Estimated by a model fitted to DFT

compound  method  work of separation [J/m²]
I4/mcm W5Si3(101) on Immm Nb3B4(001)  ML-estimated r2SCAN+rVV10  4.49
W (110) [Im-3m] deposited on cubic ZrC (100)  ML-estimated r2SCAN+rVV10  3.68